Output of a DFT surrogate for possibly hypothetical materials (not simulated directly):

With ML-r2SCAN, quasi-harmonic to first order, we obtain for MnFe2B4 (space group Immm) an average linear CTE at 300 K (r2SCAN) of 7.8 ppm/K.
With ML-DFT (r2SCAN), we obtain for Al<sub>9</sub>In<sub>3</sub>Ga<sub>6</sub>Te<sub>2</sub>P<sub>5</sub> (space group Pm-3m, no. 221) an average linear thermal expansivity at T = 300 K of 11.1 ppm/K.
Calculations on NaAl<sub>2</sub>Cr<sub>6</sub>Ge<sub>5</sub> (space group P4/nmm, no. 129) with ML-r2SCAN, quasi-harmonic to first order yield an average linear CTE at 300 K (r2SCAN) of 17.7 ppm/K.
Calculations on Na2LiMnAs2 (space group Ibam) with ML-r2SCAN, quasi-harmonic to first order yield an average linear CTE at 300 K (r2SCAN) of 24.3 ppm/K.
Calculations on CsUNpO<sub>6</sub> (space group Imma, no. 74) with ML-DFT (r2SCAN) yield an average linear thermal expansivity at T = 300 K of 6.3 ppm/K.
With ML-DFT (r2SCAN), we obtain for YAgSb<sub>2</sub> (space group P4/nmm, no. 129) an average linear thermal expansivity at T = 300 K of 16.2 ppm/K.
Calculations on CoRu<sub>3</sub> (space group P-6m2, no. 187) with ML-DFT (r2SCAN) yield an average linear thermal expansivity at T = 300 K of 8.5 ppm/K.
Calculations on ZnGeO<sub>2</sub> (space group Pna2<sub>1</sub>, no. 33) with ML-DFT (r2SCAN) yield an average linear thermal expansivity at T = 300 K of 7.0 ppm/K.
Calculations on BaMg<sub>2</sub>Cd<sub>4</sub> (space group Pnma, no. 62) with ML-r2SCAN, quasi-harmonic to first order yield an average linear CTE at 300 K (r2SCAN) of 21.9 ppm/K.
Calculations on Ca<sub>3</sub>In<sub>2</sub>P<sub>4</sub> (space group C2/c, no. 15) with ML-r2SCAN+rVV10, quasi-harmonic to first order yield an average linear CTE at 300 K (r2SCAN) of 12.6 ppm/K.
With ML-r2SCAN, quasi-harmonic to first order, we obtain for Ta<sub>4</sub>Si<sub>3</sub>O<sub>16</sub> (space group I-43m, no. 217) an average linear CTE at 300 K (r2SCAN) of 1.3 ppm/K.
With ML-DFT (r2SCAN), we obtain for NdCd<sub>2</sub>Cu<sub>2</sub>Ag<sub>3</sub>O<sub>7</sub> (space group R-3m, no. 166) an average linear thermal expansivity at T = 300 K of 6.6 ppm/K.
With ML-r2SCAN, quasi-harmonic to first order, we obtain for Y<sub>12</sub>Ga<sub>48</sub>Cu<sub>9</sub>Pd<sub>2</sub> (space group P4/mmm, no. 123) an average linear CTE at 300 K (r2SCAN) of 15.0 ppm/K.
With ML-r2SCAN, quasi-harmonic to first order, we obtain for lutetium orthotantalate (LuTaO<sub>4</sub>) (space group C2/c, no. 15) an average linear CTE at 300 K (r2SCAN) of 8.3 ppm/K.
Calculations on MgZr<sub>4</sub>N<sub>5</sub> (space group Immm, no. 71) with ML-r2SCAN, quasi-harmonic to first order yield an average linear CTE at 300 K (r2SCAN) of 7.2 ppm/K.
With ML-DFT (r2SCAN), we obtain for LiInO<sub>3</sub> (space group C2/c, no. 15) an average linear thermal expansivity at T = 300 K of 15.2 ppm/K.
With ML-DFT (r2SCAN), we obtain for weberite-type Y<sub>3</sub>TaO<sub>7</sub> (space group C222<sub>1</sub>, no. 20) an average linear thermal expansivity at T = 300 K of 4.3 ppm/K.
With ML-r2SCAN, quasi-harmonic to first order, we obtain for AuRh4 (space group I4/m) an average linear CTE at 300 K (r2SCAN) of 9.9 ppm/K.
Calculations on V<sub>3</sub>InN (space group Pm-3m, no. 221) with ML-r2SCAN, quasi-harmonic to first order yield an average linear CTE at 300 K (r2SCAN) of 8.5 ppm/K.
With ML-DFT (r2SCAN), we obtain for Sc<sub>4</sub>Pt<sub>7</sub>Ge<sub>6</sub> (space group Im-3m, no. 229) an average linear thermal expansivity at T = 300 K of 11.7 ppm/K.
Calculations on Co3BeSi4 (space group Pnma) with ML-DFT (r2SCAN) yield an average linear thermal expansivity at T = 300 K of 8.3 ppm/K.
Calculations on Sc<sub>6</sub>AsSe<sub>5</sub> (space group C2/m, no. 12) with ML-r2SCAN, quasi-harmonic to first order yield an average linear CTE at 300 K (r2SCAN) of 13.2 ppm/K.
Calculations on Ba<sub>2</sub>Al<sub>2</sub>In<sub>3</sub>Ag<sub>8</sub>B<sub>2</sub> (space group Pmmn, no. 59) with ML-r2SCAN, quasi-harmonic to first order yield an average linear CTE at 300 K (r2SCAN) of 17.7 ppm/K.
Calculations on Sc<sub>3</sub>N<sub>2</sub>H<sub>3</sub> (space group R-3m, no. 166) with ML-r2SCAN, quasi-harmonic to first order yield an average linear CTE at 300 K (r2SCAN) of 10.6 ppm/K.